Estimated by a model fitted to DFT

When the Li$_\text{i}$-Ge$_\text{Mg}$ associate in MgO is calculated with ML-predicted HSE06, the complex binding energy for Ge$_\text{Mg}^{-2}$ + Li$_\text{i}^{+1}$ -> (Ge$_\text{Mg}$–Li$_\text{i}$)$^{-1}$ (> 0 is attractive) is 1.47 eV.
When Ga on Hf's site next to K on Hf's site in HfZrO4 in Pc (an ordered alloy) is calculated with ML-predicted HSE06, the complex binding energy for Fermi level at the host's own trapped hole's level (> 0 is attractive) is 0.91 eV.
When the Mo$_\text{Al}$-As$_\text{N}$ associate in AlN is calculated with ML-predicted HSE06, the complex binding energy for As$_\text{N}^{0}$ + Mo$_\text{Al}^{+1}$ -> (As$_\text{N}$–Mo$_\text{Al}$)$^{+1}$ (> 0 is attractive) is 0.81 eV.
When the N$_\text{i}$-S$_\text{O}$ associate in monoclinic Ga$_2$O$_3$ is calculated with ML-predicted HSE06, the complex binding energy for E$_F$ = E$_v$ + E$_g$/2 (> 0 is attractive) is 0.23 eV.
We ran ML-HSE06 on the V$_\text{Sr}$-C$_\text{O}$ associate in tetragonal SrTiO$_3$ in I4/mcm and found that its complex binding energy for C$_\text{O}^{-2}$ + V$_\text{Sr}^{-2}$ -> (C$_\text{O}$–V$_\text{Sr}$)$^{-4}$ (> 0 is attractive) is -0.32 eV.
When the La$_\text{Ga}$-Ag$_\text{Ga}$ associate in GaAs is calculated with ML-predicted HSE06, the complex binding energy for Ag$_\text{Ga}^{-1}$ + La$_\text{Ga}^{0}$ -> (Ag$_\text{Ga}$–La$_\text{Ga}$)$^{-1}$ (> 0 is attractive) is 0.09 eV.
When C on As's site next to Sn on Al's site in zinc-blende AlAs in F-43m is calculated with ML-estimated HSE06, the complex binding energy for neutral pair from neutral constituents (> 0 is attractive) is 2.67 eV.
When the Ga$_\text{i}$-Te$_\text{N}$ associate in GaN is calculated with ML-predicted HSE06, the complex binding energy for p-type limit, E$_F$ = E$_v$ (> 0 is attractive) is -1.26 eV.
When Ba on Hf's site next to La on Hf's site in monoclinic HfO2 in P21/c is calculated with ML-predicted HSE06, the complex binding energy for neutral pair from neutral constituents (> 0 is attractive) is 0.7 eV.
We ran ML-estimated HSE06 on the Cu$_\text{Zr}$-As$_\text{O}$ associate in monoclinic ZrO$_2$ and found that its complex binding energy for As$_\text{O}^{+5}$ + Cu$_\text{Zr}^{-1}$ -> (As$_\text{O}$–Cu$_\text{Zr}$)$^{+4}$ (> 0 is attractive) is 4.38 eV.
We ran ML-predicted HSE06 on Be on Si's site next to interstitial Si in diamond cubic Si in Fd-3m and found that its complex binding energy for p-type limit, E$_F$ = E$_v$ (> 0 is attractive) is 3.23 eV.
We ran ML-estimated HSE06 on the Na$_\text{Zn}$-Ca$_\text{Zn}$ associate in zinc-blende ZnS in F$\bar{4}$3m and found that its complex binding energy for E$_F$ = E$_v$ + E$_g$/2 (> 0 is attractive) is -0.06 eV.
When the Sr$_\text{Ge}$-Sn$_\text{Ge}$ associate in rutile GeO$_2$ is calculated with surrogate HSE06, the complex binding energy for neutral pair from neutral constituents (> 0 is attractive) is 0.12 eV.
We ran estimated HSE06 on the Zn$_\text{Si}$-Au$_\text{Si}$ associate in zinc-blende SiGe (ordered alloy structure) and found that its complex binding energy for Au$_\text{Si}^{0}$ + Zn$_\text{Si}^{-1}$ -> (Au$_\text{Si}$–Zn$_\text{Si}$)$^{-1}$ (> 0 is attractive) is 0.29 eV.
We ran estimated HSE06 on Cd on Y's site next to a vacancy of Y in cubic Y2O3 in Ia-3 and found that its complex binding energy for Cd$_\text{Y}^{-1}$ + V$_\text{Y}^{-1}$ -> (Cd$_\text{Y}$–V$_\text{Y}$)$^{-2}$ (> 0 is attractive) is 0.52 eV.
When the O$_\text{i}$-F$_\text{O}$ associate in cubic In$_2$O$_3$ is calculated with estimated HSE06, the complex binding energy for F$_\text{O}^{+1}$ + O$_\text{i}^{0}$ -> (F$_\text{O}$–O$_\text{i}$)$^{+1}$ (> 0 is attractive) is 0.21 eV.